A fitted model's guesses for possibly hypothetical materials.

Crystal; Symmetry; System; Functional; Remark; Result
KTaxNb1−xO3 (x = 0.5)/SrSnO3 interface on a (001) KTaO3 substrate; -; -; an ML model of a dielectric-dependent hybrid + SOC; this method failed a lab check; conduction-band edge of the second layer above that of the first layer 0.68 eV
monoclinic RbKSi6As6; #6; Li_{K}; ML-DD-RSH-CAM; further charges may be stable; trap level E_t − E_v (0/1−) 1.48 eV
orthorhombic BaSn2S5 (barium tin sulfide); #56; -; ML-r2SCAN; -; mean κ_lat at 300 K with no phonon–isotope scattering (r2SCAN phonon BTE) 1.51 W/(m K)
rhombohedral CuAlO2 (01-12) covered by tetragonal VNi3 (001); -; -; ML-r2SCAN+rVV10 with HSE06 band edges; this method failed a lab check; n-type Schottky barrier 1.45 eV